Machine-learning estimates, not calculations

Formula & Functional & Remark & Result \\
\hline
Fm-3m Rb2S(110) on Fm-3m BaF2(110) & ML-estimated r²SCAN+rVV10 & - & ideal work of separation (W_sep) 0.43 J/m2 \\
Pd3S(001)/YIr2(110) interface & ML-estimated r²SCAN+rVV10 & - & ideal work of separation (W_sep) 3.96 J/m2 \\
Ta2Ni(110)/TiS3(001) interface & ML-estimated r²SCAN+rVV10 & this method failed a lab check: work of separation & ideal work of separation (W_sep) 3.66 J/m2 \\
LuMg(110)/ZrPtGe(101) interface & ML-estimated r²SCAN+rVV10 & - & ideal work of separation (W_sep) 3.12 J/m2 \\
P63/mmc MnSb(10-11) on C2/m Ni3Sn4(20-1) & ML-estimated r²SCAN+rVV10 & - & ideal work of separation (W_sep) 2.2 J/m2 \\
Hf(10-11)/Ba3V2O8(01-12) interface & ML-estimated r²SCAN+rVV10 & this method failed a lab check: work of separation & ideal work of separation (W_sep) 1.65 J/m2 \\
PtSb(10-11)/Nb2Se3(10-1) interface & ML-estimated r²SCAN+rVV10 & - & ideal work of separation (W_sep) 0.94 J/m2 \\
I4/mcm Mo5Si3(101) on Imm2 Cu2SnTe3(121) & ML-estimated r²SCAN+rVV10 & - & ideal work of separation (W_sep) 2.75 J/m2 \\
AlTi4N3(0001)/BaCu2O2(100) interface & ML-estimated r²SCAN+rVV10 & this method failed a lab check: work of separation & ideal work of separation (W_sep) 2.24 J/m2 \\
YScO3(100)/CuInO2(11-20) interface & ML-estimated r²SCAN+rVV10 & - & ideal work of separation (W_sep) 1.49 J/m2 \\
P-3m1 SnS2(0001) on P63mc AlN(0001)B & ML-estimated r²SCAN+rVV10 & - & ideal work of separation (W_sep) 0.81 J/m2 \\
P-31m Ta2N(10-10) on P-3m1 SrMg2N2(0001) & ML-estimated r²SCAN+rVV10 & this method failed a lab check: work of separation & ideal work of separation (W_sep) 2.25 J/m2 \\
bcc W(111)/IrO2(100) interface & ML-estimated r²SCAN+rVV10 & - & ideal work of separation (W_sep) 4.36 J/m2 \\
CaAg(010)/Mg2Si(111) interface & ML-estimated r²SCAN+rVV10 & this method failed a lab check: work of separation & ideal work of separation (W_sep) 1.11 J/m2 \\
Ce(001) on TiAl-ended Ti3AlN(001) (antiperovskite structure) & ML-estimated r²SCAN+rVV10 & this method has passed no lab check, and failed one on pairs that react & separation work 2.37 J/m2 \\
PtIn2(110)/KTaO3(110) interface & ML-estimated r²SCAN+rVV10 & this method failed a lab check: work of separation & ideal work of separation (W_sep) 0.83 J/m2 \\
HoTl(111)/HfSe2(0001) interface & ML-estimated r²SCAN+rVV10 & this method failed a lab check: work of separation & ideal work of separation (W_sep) 1.23 J/m2 \\
Ta2Te3(20-1)/Ni(100) interface & ML-estimated r²SCAN+rVV10 & - & ideal work of separation (W_sep) 1.5 J/m2 \\
ZrB2(10-11)/RbSmSe2(10-14) interface & ML-estimated r²SCAN+rVV10 & this method failed a lab check: work of separation & ideal work of separation (W_sep) 1.19 J/m2 \\
MgAu(100)/NbP(103) interface & ML-estimated r²SCAN+rVV10 & - & ideal work of separation (W_sep) 2.21 J/m2 \\
SrWO4(001)/Rb2Se3(010) interface & ML-estimated r²SCAN+rVV10 & - & ideal work of separation (W_sep) 0.45 J/m2 \\
Nb3Ge(111)/PdHg(110) interface & ML-estimated r²SCAN+rVV10 & - & ideal work of separation (W_sep) 2.82 J/m2 \\
Ibam Ti6Ge5(010) on C2/c BiVO4(010) & ML-estimated r²SCAN+rVV10 & this method failed a lab check: work of separation & ideal work of separation (W_sep) 1.68 J/m2 \\
LiNbO3(11-20)/CaMg2Bi2(10-11) interface & ML-estimated r²SCAN+rVV10 & - & ideal work of separation (W_sep) 0.99 J/m2 \\